Approximate values: calculated results with some random noise added.

Turning to Sb for Si in the film (site 10, with 7 Ti and 1 Si as neighbours) at a contact of amorphous Ti0.50Si0.50 on Si, sample 23, the approximate r2SCAN (VASP, relaxed, spin orbit: False) segregation energy E_seg from the bulk amounts to about -1.12 eV.
Checked the approximate r2SCAN (VASP, unrelaxed) segregation energy E_seg from the bulk for the gallium dopant replacing germanium at site 3 of atomic plane 3 (coordinated by 2 Ge and 2 Si) at the interface between Si0.5Ge0.5 and amorphous Ti0.50(Si,Ge)0.50, sample 10 and got about -0.45 eV.
Approximate HSE06 + spin-orbit coupling puts the segregation energy E_seg from the bulk for phosphorus replacing silicon at site 3 (surrounded by 4 Co and 2 Si) in atomic plane 1 of sample 1 of an amorphous Co0.50Si0.50 contact on silicon at -0.89 eV.
[approximate r2SCAN (VASP, relaxed)] The segregation energy E_seg from the bulk for S substituting for Ge in plane 2 (site 2, 4 Ge neighbors) at the a-Ti0.50Ge0.50/Ge interface, sample 1 is about -1.0 eV.
The segregation energy E_seg from the bulk obtained with approximate HSE06 + spin-orbit coupling for boron replacing silicon at site 2 (surrounded by 1 Hf and 3 Si) in atomic plane 1 of sample 4 of an amorphous Hf0.50Si0.50 contact on silicon is -0.92 eV.
For a system consisting of In for Si in the film (site 8, with 8 Ti and 1 Si as neighbours) at a contact of amorphous Ti0.62Si0.38 on Si, sample 2, the approximate r2SCAN (VASP, relaxed, spin orbit: False) segregation energy E_seg from the bulk is about -0.08 eV.
Checked the approximate r2SCAN (Ansatz, unrelaxed) segregation energy E_seg from the bulk for B in a void of the film (site 3, with 3 Ti, 4 Ge and 1 Si as neighbours) at a contact of amorphous Ti0.50(Si,Ge)0.50 on Si0.5Ge0.5, sample 16 and got -0.4 eV.
The table lists the approximate r2SCAN (VASP, relaxed, spin orbit: False) segregation energy E_seg from the bulk for the antimony dopant replacing germanium at site 3 of atomic plane 4 (coordinated by 1 Ge and 3 Si) at the interface between Si0.5Ge0.5 and amorphous Ti0.50(Si,Ge)0.50, sample 6 as about -0.37 eV.
The approximate r2SCAN (VASP, unrelaxed, k points: 10) result for the segregation energy E_seg from the bulk of P substituting for Si in plane 5 (site 1, 4 Si neighbors) at the a-Ti0.50Si0.50/Si interface, sample 17 is -0.11 eV.
We report the approximate HSE06 (VASP, unrelaxed) segregation energy E_seg from the bulk for the Ga impurity occupying Si site 6 in layer 2 of an amorphous Ti0.50Si0.50 contact to Si (2 Ti and 4 Si neighbors, wide sample 3) as -1.10 eV.
Q: What is the approximate HSE06 (Ansatz, unrelaxed, k points: 2, spin: True, spin orbit: False) segregation energy E_seg from the bulk for antimony replacing silicon at site 4 (surrounded by 3 Ti and 2 Si) in atomic plane 2 of sample 11 of an amorphous Ti0.50Si0.50 contact on silicon? A: about -2.10 eV.
With approximate HSE06 + spin-orbit coupling, the segregation energy E_seg from the bulk for the sulfur impurity replacing silicon at film site 2, surrounded by 4 Si atoms, in sample 18 of an amorphous Ti0.50Si0.50 contact to silicon is -1.5 eV.
In the case of Ga for Si in plane 3 (site 1, with 2 Ge and 2 Si as neighbours) at a contact of amorphous Ti0.50(Si,Ge)0.50 on Si0.5Ge0.5, sample 2, the segregation energy E_seg from the bulk from approximate HSE06 + spin-orbit coupling is about -0.70 eV.
The segregation energy E_seg from the bulk for sulfur replacing silicon at site 1 (surrounded by 2 Ti and 3 Si) in atomic plane 1 of sample 1 of an amorphous Ti0.33Si0.67 contact on silicon, according to approximate HSE06 + spin-orbit coupling, is -1.57 eV.
